Learned estimates of DFT results for materials that may not exist:

Calculations on LaMg<sub>4</sub>Nb<sub>2</sub>Ni<sub>9</sub>Pd<sub>8</sub> in No. 139 with ML-DFT (r2SCAN) yield a shear modulus of 61 GPa.
Calculations on GdNi2Ga in Pmma with ML-DFT (r2SCAN) yield a shear modulus of 45 GPa.
Calculations on Na<sub>4</sub>SnSe<sub>4</sub> in No. 114 with ML-DFT (r2SCAN) yield a shear modulus of 10 GPa.
With ML-r²SCAN+U, we obtain for La2AlVO6 in C2/m a shear modulus of 88 GPa.
With ML-DFT (r2SCAN), we obtain for Sr6ZnGa3Cu2Ni5 in P21/m a shear modulus of 21 GPa.
With ML-DFT (r2SCAN), we obtain for NRh(BO<sub>3</sub>)<sub>2</sub> in No. 148 a shear modulus of 77 GPa.
With ML-r²SCAN+rVV10, we obtain for Ra<sub>3</sub>SnS<sub>5</sub> in No. 130 a shear modulus of 21 GPa.
With ML-DFT-PBEsol, we obtain for Re3Y2Si4 in C2/m a shear modulus of 87 GPa.
With ML-DFT (r2SCAN), we obtain for Au3O2(CO3)2 in P21/c a shear modulus of 19 GPa.
Calculations on SrHfSc<sub>2</sub>Fe<sub>6</sub>W<sub>2</sub> in No. 62 with ML-DFT (r2SCAN) yield a shear modulus of 51 GPa.
With ML-DFT (r2SCAN), we obtain for Sr<sub>2</sub>Ru<sub>2</sub>Si<sub>2</sub>B in No. 12 a shear modulus of 42 GPa.
Calculations on BaCo<sub>3</sub>Si<sub>6</sub>Pt<sub>3</sub> in No. 123 with ML-DFT (r2SCAN) yield a shear modulus of 68 GPa.
With ML-DFT (r2SCAN), we obtain for Mg<sub>2</sub>ZrCo in No. 99 a shear modulus of 43 GPa.
With ML-r²SCAN+rVV10, we obtain for BaAl<sub>3</sub>ClOF<sub>12</sub> in No. 160 a shear modulus of 38 GPa.
Calculations on Nb2Zn3Sn3 in R-3m with ML-DFT (r2SCAN) yield a shear modulus of 59 GPa.
Calculations on BaMg<sub>2</sub>Se<sub>3</sub> in No. 71 with ML-DFT (r2SCAN) yield a shear modulus of 27 GPa.